Output of a DFT surrogate for materials that may not exist (not calculations)

[ML-HSE06+SOC] InxGa1−xP (x = 0.5)/GaP heterojunction on GaP0.75Sb0.25(001) (remark: this method failed a lab check): valence band offset Ev(In0.5Ga0.5P) − Ev(GaP) = -0.11 eV
[ML-HSE06+SOC] GaAs1−xSbx (x = 0.25)/InAs1−xPx (x = 0.5) heterojunction on In0.75Al0.25As(001) (remark: this method failed a lab check): valence band offset Ev(GaAs0.75Sb0.25) − Ev(InAs0.5P0.5) = 0.54 eV
[ML-HSE06+SOC] In0.5625Al0.125Ga0.3125As/In0.5625Al0.4375P on InP(001) (remark: this method failed a lab check): valence band offset Ev(In0.5625Al0.125Ga0.3125As) − Ev(In0.5625Al0.4375P) = 0.46 eV
[ML-HSE06+SOC] Mg0.25Zn0.75O/In0.125Al0.875N on GaN(0001) (remark: this method failed a lab check): valence band offset Ev(Mg0.25Zn0.75O) − Ev(In0.125Al0.875N) = 0.32 eV
[ML-HSE06+SOC] Hg0.1875Mg0.8125S0.4375Se0.1875Te0.375/Zn0.625Mg0.375Te on ZnTe(001) (remark: this method failed a lab check): valence band offset Ev(Hg0.1875Mg0.8125S0.4375Se0.1875Te0.375) − Ev(Zn0.625Mg0.375Te) = -0.66 eV
[ML-HSE06+SOC] In0.8125Al0.1875As/InAs on InP(001) (remark: this method failed a lab check): valence band offset Ev(In0.8125Al0.1875As) − Ev(InAs) = -0.15 eV
[ML-HSE06+SOC] AlP/GaAs0.625P0.375 on GaAs(001) (remark: this method failed a lab check): valence band offset Ev(AlP) − Ev(GaAs0.625P0.375) = -0.81 eV
[ML-HSE06+SOC] In0.25Al0.1875Ga0.5625As/In0.625Al0.125Ga0.25As0.375P0.625 heterojunction on GaAs(001) (remark: this method failed a lab check): valence band offset Ev(In0.25Al0.1875Ga0.5625As) − Ev(In0.625Al0.125Ga0.25As0.375P0.625) = 0.22 eV
[ML-HSE06+SOC] AlAs1−xSbx (x = 0.4375)/CdSe heterojunction on InP(001) (remark: this method failed a lab check): valence band offset Ev(AlAs0.5625Sb0.4375) − Ev(CdSe) = 0.81 eV
[ML-HSE06+SOC] InP/GaAs1−xSbx (x = 0.25) heterojunction on InAs(001) (remark: this method failed a lab check): valence band offset Ev(InP) − Ev(GaAs0.75Sb0.25) = -0.68 eV
[ML-HSE06+SOC] GaAs1−xSbx (x = 0.5)/In0.375Ga0.625P0.375Sb0.625 heterojunction on AlAs0.25Sb0.75(001) (remark: this method failed a lab check): valence band offset Ev(GaAs0.5Sb0.5) − Ev(In0.375Ga0.625P0.375Sb0.625) = 0.06 eV
[ML-HSE06+SOC] In0.0625Al0.1875Ga0.75N/GaN on Al0.1875Ga0.8125N(0001) (remark: this method failed a lab check): valence band offset Ev(In0.0625Al0.1875Ga0.75N) − Ev(GaN) = -0.05 eV
[ML-HSE06+SOC] AlxGa1−xAs (x = 0.0625)/AlP1−xSbx (x = 0.0625) heterojunction on AlAs0.625P0.375(001) (remark: this method failed a lab check): valence band offset Ev(Al0.0625Ga0.9375As) − Ev(AlP0.9375Sb0.0625) = 0.75 eV
[ML-HSE06+SOC] In0.1875Ga0.8125As0.125Sb0.875/In0.6875Al0.25Ga0.0625As0.9375P0.0625 heterojunction on GaP(001) (remark: this method failed a lab check): valence band offset Ev(In0.1875Ga0.8125As0.125Sb0.875) − Ev(In0.6875Al0.25Ga0.0625As0.9375P0.0625) = 1.09 eV
[ML-HSE06+SOC] InP/InxAl1−xAs (x = 0.4375) heterojunction on In0.215Ga0.785As(001) (remark: this method failed a lab check): valence band offset Ev(InP) − Ev(In0.4375Al0.5625As) = -0.14 eV
[ML-HSE06+SOC] InP/ZnxMg1−xSe (x = 0.8125) heterojunction on InP(001) (remark: this method failed a lab check): valence band offset Ev(InP) − Ev(Zn0.8125Mg0.1875Se) = 0.44 eV
[ML-HSE06+SOC] In0.375Ga0.625As0.0625Sb0.9375/In0.875Al0.125As0.5Sb0.5 heterojunction on GaSb(001) (remark: this method failed a lab check): valence band offset Ev(In0.375Ga0.625As0.0625Sb0.9375) − Ev(In0.875Al0.125As0.5Sb0.5) = 0.29 eV
[ML-HSE06+SOC] GaAs/Al0.3125Ga0.6875As0.8125Sb0.1875 on InP(110) (remark: this method failed a lab check): valence band offset Ev(GaAs) − Ev(Al0.3125Ga0.6875As0.8125Sb0.1875) = 0.02 eV
[ML-HSE06+SOC] InxGa1−xAs (x = 0.3125)/InxGa1−xP (x = 0.5) heterojunction on GaSb(001) (remark: this method failed a lab check): valence band offset Ev(In0.3125Ga0.6875As) − Ev(In0.5Ga0.5P) = 0.28 eV
[ML-HSE06+SOC] Si0.0625Ge0.90625Sn0.03125/Si0.875Ge0.125 on Si0.6875Ge0.3125(001) (remark: this method failed a lab check): valence band offset Ev(Si0.0625Ge0.90625Sn0.03125) − Ev(Si0.875Ge0.125) = 0.83 eV
[ML-HSE06+SOC] GaAs1−xPx (x = 0.875)/In0.25Ga0.75As0.5P0.5 heterojunction on GaAs(001) (remark: this method failed a lab check): valence band offset Ev(GaAs0.125P0.875) − Ev(In0.25Ga0.75As0.5P0.5) = -0.05 eV
[ML-HSE06+SOC] InxGa1−xAs (x = 0.8125)/In0.4375Al0.0625Ga0.5As heterojunction on InP(001) (remark: this method failed a lab check): valence band offset Ev(In0.8125Ga0.1875As) − Ev(In0.4375Al0.0625Ga0.5As) = 0.10 eV
[ML-HSE06+SOC] InxGa1−xP (x = 0.25)/GaAs1−xPx (x = 0.625) heterojunction on Al0.25Ga0.75As(001) (remark: this method failed a lab check): valence band offset Ev(In0.25Ga0.75P) − Ev(GaAs0.375P0.625) = -0.21 eV
[ML-HSE06+SOC] In0.3125Ga0.6875As0.75Sb0.25/AlAs0.125P0.375Sb0.5 on InP(001) (remark: this method failed a lab check): valence band offset Ev(In0.3125Ga0.6875As0.75Sb0.25) − Ev(AlAs0.125P0.375Sb0.5) = 0.40 eV
[ML-HSE06+SOC] ZnO/InxAl1−xN (x = 0.3125) heterojunction on In0.3125Al0.6875N(0001) (remark: this method failed a lab check): valence band offset Ev(ZnO) − Ev(In0.3125Al0.6875N) = 0.12 eV
[ML-HSE06+SOC] InxGa1−xAs (x = 0.5625)/Al0.9375Ga0.0625As0.25Sb0.75 heterojunction on InP(001) (remark: this method failed a lab check): valence band offset Ev(In0.5625Ga0.4375As) − Ev(Al0.9375Ga0.0625As0.25Sb0.75) = -0.26 eV
[ML-HSE06+SOC] Zn0.1875Cd0.8125Se/Cd0.375Mg0.625S0.4375Se0.5625 on InP(001) (remark: this method failed a lab check): valence band offset Ev(Zn0.1875Cd0.8125Se) − Ev(Cd0.375Mg0.625S0.4375Se0.5625) = 0.72 eV
[ML-HSE06+SOC] ZnSe1−xTex (x = 0.75)/InxGa1−xAs (x = 0.4375) heterojunction on GaSb(001) (remark: this method failed a lab check): valence band offset Ev(ZnSe0.25Te0.75) − Ev(In0.4375Ga0.5625As) = -0.33 eV
[ML-HSE06+SOC] In0.1875Ga0.8125P0.8125Sb0.1875/InP heterojunction on Ge(001) (remark: this method failed a lab check): valence band offset Ev(In0.1875Ga0.8125P0.8125Sb0.1875) − Ev(InP) = 0.25 eV
[ML-HSE06+SOC] CdxMg1−xTe (x = 0.75)/Hg0.6875Cd0.3125S0.125Se0.0625Te0.8125 heterojunction on CdTe(110) (remark: this method failed a lab check): valence band offset Ev(Cd0.75Mg0.25Te) − Ev(Hg0.6875Cd0.3125S0.125Se0.0625Te0.8125) = -0.43 eV
[ML-HSE06+SOC] AlxGa1−xAs (x = 0.1875)/Al0.9375Ga0.0625As0.625Sb0.375 heterojunction on GaAs0.0625Sb0.9375(001) (remark: this method failed a lab check): valence band offset Ev(Al0.1875Ga0.8125As) − Ev(Al0.9375Ga0.0625As0.625Sb0.375) = 0.21 eV
[ML-HSE06+SOC] In0.0625Ga0.9375As0.625Sb0.375/AlP1−xSbx (x = 0.5) heterojunction on AlAs(001) (remark: this method failed a lab check): valence band offset Ev(In0.0625Ga0.9375As0.625Sb0.375) − Ev(AlP0.5Sb0.5) = 0.55 eV